1. amorphous 83.5SnO₂-9.9Ga₂O₃-6.6WO₃ (mol%): ML-r2SCAN+rVV10 (remark: a learned potential made the glass) Young's modulus 123 GPa
2. amorphous 25B₂O₃-36.2MgO-20ZrO₂-18.7SiO₂ (mol%): ML-r2SCAN+rVV10 (remark: a learned potential made the glass) Young's modulus 84 GPa
3. amorphous Ge₁₀Te₇₄Se₁₆: ML-r2SCAN+rVV10 (remark: a learned potential made the glass) Young's modulus 18.1 GPa
4. amorphous Ta59Mg29Al12 oxide: ML-r2SCAN+rVV10 (remark: a learned potential made the glass) Young's modulus 106 GPa
5. Mo₅₃Bi₄₇ glass: ML-r2SCAN meta-GGA (remark: a learned potential made the glass; the modulus is about 15% above a fully relaxed glass's) Young's modulus 50.9 GPa
6. amorphous Si₅₇C₃₇H₆ (2.284 g/cc): ML-r2SCAN+rVV10 (remark: a learned potential made the glass) Young's modulus 146 GPa
7. amorphous Sb₅₆Zr₃₇Ga₇: ML-r2SCAN+rVV10 (remark: a learned potential made the glass) Young's modulus 66 GPa
8. amorphous 51SiO₂-49TiO₂ (mol%): ML-r2SCAN+rVV10 (remark: a learned potential made the glass) Young's modulus 72 GPa
9. amorphous Si₀.₉₄La₀.₀₆O₀.₄₈₇N₀.₉₈₉: ML-r2SCAN+rVV10 (remark: a learned potential made the glass) Young's modulus 184 GPa
10. amorphous 64.7SnO₂-11.2In₂O₃-17.6SiO₂-6.5Ga₂O₃ (mol%): ML-r2SCAN+rVV10 (remark: a learned potential made the glass) Young's modulus 113 GPa
11. amorphous Al₀.₇₅Zr₀.₁₂La₀.₁Y₀.₀₃O₀.₆₂₄N₀.₆₂₄: ML-r2SCAN+rVV10 (remark: a learned potential made the glass) Young's modulus 159 GPa
12. amorphous Ge₃₆As₁₆Se₄₈: ML-r2SCAN+rVV10 (remark: a learned potential made the glass) Young's modulus 25.5 GPa